Predictions of a model fitted to DFT for real and hypothetical materials:

formula  symmetry  system  theory  remark  result
Mg₃₈.₆Ta₈.₅O₃₉.₂N₁₃.₈ glass  -  -  ML-r2SCAN  a learned potential made the glass  formation energy -2.31 eV/atom
CdIn₂Te₄ (cadmium indium telluride)  P2₁  -  ML-r²SCAN+rVV10  -  mean lattice thermal conductivity with one isotope of each element at 300 K by the Boltzmann equation in r2SCAN 2.11 W/(m K)
crystalline Mn₃NbN₄/a-ZrO₂  -  -  ML-r2SCAN  a learned potential made the glass  unrelaxed work of separation 1.90 J/m²
GeNTi₃  P-42₁m  (100) face  ML-r2SCAN  -  work function 3.27 eV
IrSb₂ (iridium antimonide)  Cmcm  -  ML-r2SCAN  -  plasma frequency 3.66 eV
AlFe₄Pt₂VYb₅  P-6  -  ML-r2SCAN  -  predicted band gap 0.00 eV
As₂O₅Si  P-1  (010) face  ML-r2SCAN  -  ionization energy 6.68 eV
AgMg₂GaTe₄ (silver magnesium gallium telluride)  I-42m  (101) face  ML-RPBE  -  adsorption energy of N by RPBE 1.72 eV